Predictions of a model fitted to DFT

According to ML-r2SCAN, Fe₇Pd₃Pt₄₉Tl in No. 139 has a 550 nm reflectance of 70 %.
At the ML-r2SCAN level, SrCu6Pt6 in Immm shows a figure of merit ρ0λ of 15 ×10⁻¹⁶ Ω m².